Estimated by a model fitted to DFT

[ML-DFT-HSE06] ferroelectric orthorhombic hafnium oxide, defect pair of a Li interstitial and a Fe interstitial (Liᵢ–Feᵢ) (remark: shallow levels aren't counted): (+/−) defect level above the top of the valence band = 5.15 eV
[ML-predicted DFT-HSE06] 4H-SiC (P63mc), Mg on Si's site next to interstitial Cu: binding energy for neutral defects (> 0 is attractive) = 3.35 eV